ML-r²SCAN predicts that orthorhombic ThSc2Ge2Te [Pmmn] has a predicted Eg of 0.00 eV.
ML-r²SCAN predicts that Sc7Mn12V2P14Pt7 [P-4m2] has a predicted Eg of 0.00 eV.
ML-r2SCAN+rVV10 predicts that rhombohedral Pu3UNa4Sb8 [R-3m] has a predicted Eg of 0.00 eV.
ML-r²SCAN predicts that triclinic Y3Rb3Se4S2 [P1] has a predicted Eg of 2.33 eV.
ML-r²SCAN predicts that tetragonal Ni9Si [I41/a] has a predicted Eg of 0.00 eV.
ML-r²SCAN gives rhombohedral Mg4Th3Sm [R-3m] (remark: 4f levels left out) a predicted Eg of 0.00 eV.
ML-r²SCAN predicts that rhombohedral IrScBa3O6 [R-3c] has a predicted Eg of 2.40 eV.
ML-r²SCAN predicts that CaZn5Cd2AsHO11 [P212121] has a predicted Eg of 1.70 eV.